# Neural-network predictions for possibly hypothetical materials

[ML-r²SCAN] CaGe12Pt4 in Im-3: bulk modulus = 111 GPa
[ML-r²SCAN] FeV16Si7O56 in P-1: formation energy = -2.54 eV per atom
[ML-r²SCAN] ScZr3Be2B6 in P6/mmm: shear modulus = 191 GPa
[ML-r²SCAN] CsSO3F in Pc: hole mass = 22.6 m_e
[ML-r²SCAN] AlCa4Ge2Pd in I4/mcm: bulk modulus = 50.9 GPa
[ML-r2SCAN+rVV10] amorphous Ta52Se35Te13 (remark: a learned potential made the glass): Young's modulus = 69 GPa
[ML-HSE] Ba7FeSi4O16 in I41/a: electronic permittivity = 3.23
[ML-r²SCAN] CrNTi in P4/nmm: plasma energy in r2SCAN = 3.65 eV